Estimates for ideal, clean interfaces

Compound & Functional & Remark & Result \\
\hline
Pt(001) deposited on anti-rutile-structured Ti₂N(111) & surrogate r2SCAN+rVV10 & this method has passed no lab check, and failed one on pairs that react & separation work 4.55 J/m² \\
Pm-3n V3Si(110) on Cmmm Nb5B6(010) & surrogate r2SCAN+rVV10 & - & ideal work of separation (W_sep) 5.02 J/m² \\
Pnma Ir3Si4(100) on Pnma Sb2S3(100) & surrogate r2SCAN+rVV10 & this method failed a lab check: work of separation & ideal work of separation (W_sep) 1.25 J/m² \\
P-3m1 TiSe2(0001) on Fd-3m HfMo2(111) & surrogate r2SCAN+rVV10 & - & ideal work of separation (W_sep) 2.39 J/m² \\
P63mc MoN(10-10) on Fd-3m ZnCr2O4(100) & surrogate r2SCAN+rVV10 & this method failed a lab check: work of separation & ideal work of separation (W_sep) 3.03 J/m² \\
film of tetragonal Ni₂B(101) on cubic SiC₂N₄(110) & surrogate r2SCAN+rVV10 & this method failed a lab check: work of separation & ideal work of separation (W_sep) 0.62 J/m² \\
La(001) deposited on fluorite-structured CeO₂(110) & surrogate r2SCAN+rVV10 & this method failed a lab check: a work of adhesion's change between two substrates & separation work 2.33 J/m² \\
film of tetragonal ZrS(001) on orthorhombic SrRuO₃(010) & surrogate r2SCAN+rVV10 & - & ideal work of separation (W_sep) 2.31 J/m² \\
film of cubic LuNiSb(110) on spinel ZnRh₂O₄(110) & surrogate r2SCAN+rVV10 & - & ideal work of separation (W_sep) 3.42 J/m² \\
AgMg(110) deposited on FeB-structured TiSi(110) & surrogate r2SCAN+rVV10 & this method has passed no lab check, and failed one on pairs that react & separation work 1.86 J/m² \\
film of hexagonal Tm(0001) on hexagonal ZrNi₃(0001) & surrogate r2SCAN+rVV10 & - & ideal work of separation (W_sep) 3.71 J/m² \\
film of L12 ThRh₃(100) on cuprite Cu₂O(110) & surrogate r2SCAN+rVV10 & this method failed a lab check: work of separation & ideal work of separation (W_sep) 2.73 J/m² \\